{"compound": "YFe3", "space_group": "Cmcm", "system": "(021) surface", "method": "ML-r²SCAN", "surface energy [J/m2]": 1.65}
{"compound": "Mo2C (101) deposited on monoclinic BiVO4 (11-1)", "method": "ML-r2SCAN+rVV10", "remark": "this method failed a lab check", "ideal work of separation [J/m2]": 2.21}
{"compound": "MoSr3O6", "space_group": "P1", "method": "ML-r²SCAN", "heat of formation [eV atom⁻¹]": -2.87}
{"compound": "a-La-Al-Hf-O-N (cation ratio La:Al:Hf = 57:25:18, N/(N+O) = 0.56)", "method": "ML-r2SCAN with HSE06's shift", "remark": "a learned potential made the glass; this method failed a lab check", "predicted band gap energy by the Tauc method [eV]": 3.06}
{"compound": "Sc3TlB", "space_group": "Pm-3m", "method": "ML-r²SCAN", "K0 [GPa]": 83}
{"compound": "BiMgBaF", "space_group": "P4/nmm", "system": "substitutional Li impurity at the Mg site (Li(Mg))", "method": "ML-HSE06", "remark": "further charges may be stable", "donor level (+/0) above Ev [eV]": 0.01}
{"compound": "Cs3AuTe", "space_group": "P21/m", "method": "ML-r2SCAN+rVV10", "directionally averaged lattice thermal conductivity κl at 300 K for a monoisotopic composition (Peierls–Boltzmann equation, r2SCAN) [W/m·K]": 0.35}
{"compound": "PrPO4", "space_group": "I4_1/amd", "method": "ML-r²SCAN", "directionally averaged lattice thermal conductivity κl at 300 K for a monoisotopic composition (Peierls–Boltzmann equation, r2SCAN) [W/m·K]": 13.2}
{"compound": "TiGeO4", "space_group": "P2_1/c", "system": "(011) surface plane", "method": "ML-r²SCAN", "surface energy [J/m2]": 0.90}
{"compound": "TiCu2S3", "space_group": "Cc", "method": "ML-r²SCAN", "ε_elec from r2SCAN": 13.3}
{"compound": "GaMo2Ge2", "space_group": "Immm", "system": "(011) surface plane", "method": "ML-r²SCAN", "surface energy [J/m2]": 1.46}
{"compound": "CoSi2 (111) contact to monolayer SnO", "method": "ML-r2SCAN+rVV10 with HSE06 band edges", "remark": "this method failed a lab check", "Schottky barrier to the conduction band [eV]": 1.58}
{"compound": "Ag31CuSe8O32Ta8", "space_group": "R3", "method": "ML-r²SCAN", "predicted energy band gap [eV]": 0.56}
{"compound": "Ba3(AsO4)2", "space_group": "R-3m", "system": "interstitial O", "method": "ML-DD-RSH-CAM", "remark": "further charges may be stable", "acceptor ionization energy (0/-) [eV]": 4.64}
{"compound": "YZnTi4N2", "space_group": "P-6m2", "method": "ML-r²SCAN", "predicted energy band gap [eV]": 0.00}
{"compound": "NiAgHf", "space_group": "P-6m2", "method": "ML-r²SCAN", "modulus of rigidity [GPa]": 45.9}